| Crystal | Space group | Method | Remark | Result |
|---|---|---|---|---|
| β-(Al0.625Ga0.375)2O3/β-Al0.25In0.5Ga1.25O3, coherently strained to (001)-oriented β-Al0.75Ga1.25O3 | - | an ML model of a dielectric-dependent hybrid + spin-orbit coupling | this method failed a lab check | band offset VBM(β-Al1.25Ga0.75O3) − VBM(β-Al0.25In0.5Ga1.25O3) -0.48 eV |
| melt-quenched amorphous Hf16Se76Zn8 | - | ML-r2SCAN+rVV10 | a learned potential made the glass | elastic modulus 25.6 GPa |
| Al0.125Ga0.875As/Hg0.25Mg0.75S on GaAs(110) | - | ML-HSE06 + spin-orbit coupling | this method failed a lab check | band offset CBM(Hg0.25Mg0.75S) − CBM(Al0.125Ga0.875As) -0.33 eV |
| melt-quenched amorphous Al0.51Ti0.32Sr0.17O1.575 | - | ML-r2SCAN with HSE06's shift | a learned potential made the glass; this method failed a lab check | estimated Tauc-plot optical bandgap 4.57 eV |
| fluorite-type SrF2(111) with a Pb(111) overlayer | - | ML-r2SCAN+rVV10 with HSE06 band edges | - | n-SBH 3.40 eV |
| InSbO3 (001) | Pnma | ML-DFT (r2SCAN) | - | ionisation energy 5.68 eV |
| Cs2PtSi2 (111) | Cmcm | ML-r2SCAN+rVV10 | - | surface energy 0.35 J/m^2 |
| 1L-WSSe (Se side down) contacted by TiN(110) | - | ML-r2SCAN+rVV10 | - | unrelaxed separation energy per unit area 0.95 J/m^2 |